Estimates, from a fitted model

# ML-estimated shear sound velocity [km·s⁻¹]; ML-estimated melting temperature T_m [K]; ML-estimated enthalpy of formation [eV/atom]; ML-estimated Debye temperature [kelvin]
GeRb4 = 1.17, 636, -0.12, 106
Ba0.92Ge6.08Ni4Sb5.92 = 2.63, 1068, -0.30, 305
Ba2Pr2Fe4O11 = 3.42, 1813, -2.62, 427
K8Be16.6Cu1.4Sb28 (space group Pm-3n) = 2.26, 1012, -0.21, 248
Nd6Al3CdNi6 = 2.04, 1188, -0.43, 247
Ti2CuC = 3.68, 1798, -0.53, 465
DyMoFe = 2.10, 1493, -0.06, 258
MgGeSb2 = 2.08, 771, -0.16, 233
CaSnPt = 1.80, 1571, -0.92, 219
In2FeSe3 = 1.75, 1092, -0.51, 186
CeSc0.88Sb0.6Bi0.4 (space group I4/mmm) = 2.16, 1911, -0.93, 211
Ir0.15Ru0.85S1.96 = 4.16, 1763, -0.65, 507
CdNiPtSb = 1.87, 1182, -0.33, 217
NaCs2I3 (space group R-3) = 1.24, 799, -1.69, 118
CoBiSeS = 1.95, 1102, -0.38, 220
LuNi0.75Co0.25Sb = 2.54, 1681, -0.85, 302
Mg2.99Y0.01Sb1.2Bi0.8 = 1.75, 1185, -0.44, 199
Zn4Si3O10 = 3.19, 1552, -2.55, 478
CrSn = 2.48, 1194, 0.00, 316
Ir0.298O4Ru2.682 = 3.17, 1622, -1.02, 464
Mn1.7Co0.3Ge = 2.83, 1278, -0.20, 381
Sb4PbO11 = 2.92, 1500, -1.54, 393
Ca3Al2As4 = 3.05, 1655, -1.06, 317
LuNiAs0.3Sb0.7 = 2.57, 1742, -0.96, 311
ZrPd2 = 1.94, 1815, -0.77, 239
AgDySe2 = 1.84, 1420, -1.36, 201
Ir2Fe4Si5 = 3.43, 1539, -0.46, 450
Ba0.92Ni4Sb4.66Sn7.34 = 2.36, 1055, -0.33, 263
Ti1.6Ag0.4CSe = 3.05, 1796, -0.97, 365
Ba0.92Ni4Sb10.64Sn1.36 = 2.40, 1086, -0.31, 254
Cs3.9K0.1PbCl6 (space group R-3c) = 1.29, 871, -1.97, 124
ZnHfNi2Sb2 = 2.45, 1404, -0.57, 298